Si with an a-Lu<sub>0.5</sub>La<sub>0.5</sub>O<sub>0.91</sub>N<sub>0.39</sub> overlayer / ML-r2SCAN with hybrid band edges (remark: a learned potential made the glass; this method failed a lab check) / E<sub>c</sub>(Lu<sub>0.5</sub>La<sub>0.5</sub>O<sub>0.91</sub>N<sub>0.39</sub>) - E<sub>c</sub>(Si) 1.1 eV
Na<sub>2</sub>SbSe<sub>4</sub>Y (No. 10), V<sub>Sb</sub>, under the most favorable growth conditions for the defect / ML-r2SCAN with HSE06 band edges (remark: further charges may be stable) / formation energy for E<sub>F</sub> in the middle of the band gap -0.1 eV
CaHfSe<sub>6</sub>Y<sub>2</sub> (No. 146) / ML-r2SCAN / predicted E<sub>gap</sub> 2.2 eV
Mn<sub>3</sub>O<sub>8</sub>Sr<sub>2</sub> (No. 12) / ML-r2SCAN+U and HSE06 / ε(0) 13
GeMg<sub>2</sub>Ru<sub>5</sub>Si<sub>2</sub> (No. 127) / ML-r2SCAN / predicted E<sub>gap</sub> 0.0 eV
Li3Ir2Cl9 (P63/mmc) / ML-r2SCAN / electron band mass 2.6 m_0
HfO<sub>49</sub>PrSbW<sub>14</sub> (No. 17) / ML-r2SCAN / formation energy from the elements -2.3 eV atom⁻¹
Cl<sub>10</sub>CsGd<sub>4</sub>I<sub>4</sub>Li (No. 21) / ML-r2SCAN+rVV10 / electron band mass 29 m_0
Ir<sub>5</sub>Si<sub>3</sub>(041) surface (No. 55) / ML-RPBE / RPBE adsorption energy of H -0.5 eV
La (111)/TiB (101) / ML-r2SCAN+rVV10 (remark: this method failed a lab check) / work of interfacial separation per unit area 3.0 J/m2
Imma NiFe2O4(011) [spinel (111)] on R-3c Cr2O3(01-12), fit 2 / ML-r2SCAN+rVV10 with HSE06 band edges / E<sub>v</sub>(NiFe<sub>2</sub>O<sub>4</sub>) - E<sub>v</sub>(Cr<sub>2</sub>O<sub>3</sub>) 0.7 eV
B<sub>12</sub>GaHf<sub>5</sub>Si<sub>31</sub>Th<sub>16</sub> (No. 166) / ML-r2SCAN / shear modulus μ 85 GPa